Task: estimate the ML-r2SCAN result for SrMg2U intermetallic (Cmm2, orthorhombic).
Answer: electrical resistivity at 300 K 77 μΩ cm

Task: estimate the ML-r2SCAN result for platinum iridium aluminum carbide (Pt4IrAlC2) (P-62m, hexagonal).
Answer: electrical resistivity at 300 K 34.4 μΩ cm

Q: What does ML-r2SCAN give for Ni10Sn4Ge6Ru5 (P4mm, tetragonal)?
A: The electrical resistivity at 300 K is 27.8 μΩ cm.

Q: What does ML-PBEsol give for Tb2Rh6AgAl9 intermetallic (P4/nbm, tetragonal)?
A: The electrical resistivity at 300 K is 25.1 μΩ cm.